Estimates, from a fitted model

# ML-estimated energy of formation [eV per atom]; ML-estimated Debye temperature [K]; ML-estimated Young's modulus [GPa]; ML-estimated melting point [kelvin]; ML-estimated average atomic volume [Å³]
CoIn2Ni | -0.13 300 141 1181 16.02
Mg3Ti3Te2Se7Br16 | -1.06 150 22.5 613 29.5
C6H4O4 | -0.34 280 14.3 405 10.35
HfHg7As4Br6 | -0.54 130 31.7 715 27.8
MgO13Se6 | -1.09 300 56 699 14.01
Cs2ErI6Na | -1.71 110 17.4 954 44.4
Au0.2Cd0.8 | -0.09 170 57 672 21.1
BeFe2O4 (beryllium ferrite) | -2.08 660 220 1678 9.59
Se5V2 | -0.64 220 51 1073 20.5
Tm2CrN3 | -1.60 480 302 2352 12.05
Hg2Pd | -0.24 170 65 837 20.9
Cs5OTl3 | -0.56 100 16.0 712 41.7
LiPd2 | -0.28 290 111 1357 15.05
FIn3Y | -1.17 230 70 1069 22.1
B2O7Sn2 | -2.25 560 206 1570 10.49
Sr2Ge5N8 | -0.55 480 180 1659 13.90
Cs6In2N5Tb | -0.34 150 30.8 901 27.2
CdH2 [#62] | 0.17 240 34.4 434 12.70
Cd2Cl7Rb3 | -1.84 190 26.8 779 29.2
GeS4Sc6 | -1.78 420 132 2079 18.66
CaF4 | -2.44 300 37.3 559 14.49
Ag6CdCl8 | -0.77 150 21.9 688 22.7
Sc2C2 | -0.71 730 249 2461 12.55
O3V | -2.12 420 80 790 13.08
CoN3 | 0.52 530 170 845 10.31
I4O12Ti | -0.78 280 62 776 14.64
GeMn2Rh3 [#194] | -0.50 330 178 1562 14.02
KAs3 | -0.25 180 21.4 730 30.4
HgZn | -0.02 140 43.2 431 18.94
Ag11Rh2 | 0.07 240 107 1177 16.51
Ho3O7Sb | -3.30 460 221 2353 13.04
Co0.92Fe0.08S1.33 | -0.54 430 137 1380 14.92